compound & symmetry & system & theory & remark & result \\
\hline
R-3m Sb2Te3(0001) on I4/m Ga2Te5(101) & - & - & ML-r2SCAN+rVV10 with HSE06 band edges & - & valence offset (film less substrate) 0.49 eV \\
K3ReBr8 & C222 & - & ML-DFT-HSE06 & - & predicted band gap 0.92 eV \\
TmMgScCS2 & P3m1 & - & ML-r2SCAN+rVV10 & - & mean lattice thermal conductivity with one isotope of each element at 300 K by the Boltzmann equation in r2SCAN 8.7 W/(m K) \\
Ag2MgSnS4 & I-4 & La on Ag's site & ML-r2SCAN with HSE06 band edges & further charges may be stable & transition level above valence band (+1/0) 1.61 eV \\
CsAuCl2 & R-3m & (10-14) facet, from the bulk band edges & ML-r2SCAN+rVV10 & - & ionization potential 6.15 eV \\
β-Al0.25In0.25Ga1.5O3/β-AlGaO3 heterostructure, coherently strained to (010)-oriented β-Al1.5Ga0.5O3 & - & - & an ML model of a dielectric-dependent hybrid with spin–orbit coupling & this method failed a lab check & electron barrier from the first layer into the second 1.26 eV \\
K2CaThF8 & P-1 & - & ML-r2SCAN+rVV10 & - & predicted band gap 7.37 eV \\
YBe2PtRh9W2 & P3m1 & - & ML-DFT-r2SCAN & - & shear modulus 111 GPa \\
Ir2CrPd6 & P2/m & - & ML-DFT-r2SCAN & - & plasma frequency 3.93 eV \\
LaBS3 & Cmcm & (0 6 1) facet & ML-r2SCAN+rVV10 & - & surface energy 0.51 J/m2 \\
BiSbSe3 & P21/c & - & ML-DFT-r2SCAN & - & formation energy -0.31 eV/atom \\
PtGe & Pnma & (011) surface & ML-r2SCAN+rVV10 & - & work function 4.83 eV \\